Learned estimates of DFT results for materials that may not exist.

We ran ML-r2SCAN+rVV10, against HSE06's band edges on Nb on Te's site in CdBeTe2 in I-42d and found that its energy separation between the deepest defect level and the nearest band edge is 0.96 eV.

We ran ML-r2SCAN, against HSE06's band edges on a Cl interstitial (Cl_i) in lutetium niobate in C2/c, monoclinic and found that its energy separation between the deepest defect level and the nearest band edge is 2.19 eV.